Estimates for ideal, clean interfaces

{"compound": "Tl(0001)/wolframite-structured ZnWO₄(010)", "method": "ML-r2SCAN+rVV10", "remark": "this method failed a lab check: a work of adhesion's change between two substrates", "work of separation (WoS) [J/m²]": 0.5}
{"compound": "Cmcm YGe3(001) on P-3m1 Nd2O2Se(0001)", "method": "ML-r2SCAN+rVV10", "remark": "this method failed a lab check: work of separation", "work of interfacial separation [J/m²]": 1.2}
{"compound": "cubic CdS(110) covered by TaSb₂(001)", "method": "ML-r2SCAN+rVV10", "remark": "this method failed a lab check: work of separation", "work of interfacial separation [J/m²]": 1.7}
{"compound": "TiAl₃(112) covered by Mo₅Ge₃(101)", "method": "ML-r2SCAN+rVV10", "work of interfacial separation [J/m²]": 3.4}